Estimated by a model fitted to DFT

compound  space group  system  theory  remark  result
β-Si3N4  -  substitutional Li on the Si site as a nearest neighbour of a single Li atom replacing Si  estimated HSE06  -  binding energy when E_F lies at the valence band's top 1.68 eV
bixbyite In2O3  -  one Fe atom in an interstitial position directly beside an interstitial C atom  ML-predicted HSE06  shallow levels aren't counted  thermodynamic charge transition level (+1/0) from the valence band 2.5 eV
cubic Y2O3  Ia-3  F on the O site next to substitutional Ni on the Y sublattice  ML-HSE06  -  energy lowering upon pairing, F_O(+1) + Ni_Y(-1) → F_O–Ni_Y(0) 0.79 eV
HfZrO4  Pc  Te occupying one O site next to Mg occupying one Zr site, an ordered alloy  ML-HSE06  -  binding energy of the pair in charge state -2 0.73 eV
zinc-blende InP  F-43m  Be on In's site next to In on P's site  surrogate HSE06  shallow levels aren't counted  transition level above valence band (0/-1) 0.9 eV
hexagonal La2O3  -  complex of Si in place of one O atom and substitutional Te on the O sublattice  ML-predicted HSE06  shallow levels aren't counted  transition level above valence band (+8/+6) 0.94 eV
wurtzite ZnO  -  Sn_Zn substitution paired with a C_i interstitial  ML-estimated HSE06  -  pair binding energy at total charge 0 0.94 eV
diamond cubic Si  Fd-3m  Br substituting for Si and substitutional Li on the Si site side by side  ML-HSE06  -  pair binding energy (Br_Si(+2) + Li_Si(-1) → Br_Si–Li_Si(+1)) 2.44 eV
α-quartz SiO2  -  one Cu atom in place of a host Si atom with Ga at a site normally held by Si as its nearest neighbour  estimated HSE06  -  pair binding energy for a Fermi level at the valence band's top 0.82 eV
monoclinic ZrO2  P21/c  interstitial Fe with C substituting for O as its nearest neighbour  ML-predicted HSE06  -  binding energy (positive if they attract) (C_O(-2) + Fe_i(+1) → C_O–Fe_i(-1)) 1.22 eV
4H-SiC  #186  C-vacancy-assisted migration of C-site vanadium, +2 charge state  ML-estimated HSE06  -  migration barrier 5.48 eV
rock-salt MgO  -  nearest-neighbour configuration of the Ti-on-Mg substitution and substitutional Al on the Mg site  ML-predicted HSE06  -  charge-conserving binding energy for Al_Mg(+1) + Ti_Mg(0) + e⁻ → Al_Mg–Ti_Mg(0) 0.14 eV
C  Fd-3m  0 state of the interstitial Au atom, diamond-cubic  ML-predicted r2SCAN  -  migration barrier 4.65 eV
Nb  Im-3m  interstitially diffusing F, bcc  ML-estimated r2SCAN  -  hopping barrier for long-range diffusion 0.74 eV
monoclinic HfO2  P21/c  Nb_Hf-Li_i complex  surrogate HSE06  shallow levels aren't counted  thermodynamic +1/0 level above the valence band 4.15 eV
Ru  P63/mmc  H_Ru–V_Ru complex, hcp  surrogate r2SCAN  -  long-range migration barrier 1.14 eV
orthorhombic YF3  -  Br(i) [+1]  estimated HSE06  -  activation energy for migration 1 eV
bulk 2H-MoS2  -  nearest-neighbour pair of interstitial Mo and one H atom in an interstitial position  estimated HSE06  -  binding energy (attraction positive) for H_i(-1) + Mo_i(+1) → H_i–Mo_i(0) 1.68 eV
rhombohedral perovskite LaAlO3  -  As on La's site next to interstitial F  surrogate HSE06  -  binding energy (positive if they attract) (As_La(-4) + F_i(-1) → As_La–F_i(-5)) -0.1 eV
wurtzite AlN  -  Y-on-Al substitution in the first coordination shell of a single In atom replacing Al  estimated HSE06  shallow levels aren't counted  +1/0 level, VBM-referenced 0.13 eV
bulk hexagonal BN  -  substitutional Zn on the B site directly beside Ga on the N sublattice  ML-HSE06  -  reaction energy gain for Ga_N(0) + Zn_B(-1) → Ga_N–Zn_B(-1) 0.74 eV
θ-Al2O3  C2/m  nearest-neighbour pair of the N interstitial and one H atom in an interstitial position  ML-predicted HSE06  -  association energy for H_i(-1) + N_i(-1) → H_i–N_i(-2) -0.18 eV
β-Ga2O3  -  complex of Mg on the Ga site and a Cr interstitial  ML-estimated HSE06  -  reaction energy gain for Mg_Ga(-1) + Cr_i(+3) → Mg_Ga–Cr_i(+2) 1.6 eV
anatase TiO2  -  complex of substitutional Ge on the Ti sublattice and substitutional Nb on the Ti sublattice  ML-predicted HSE06  -  stabilization energy of the pair in Ge_Ti(0) + Nb_Ti(+1) → Ge_Ti–Nb_Ti(+1) 0.02 eV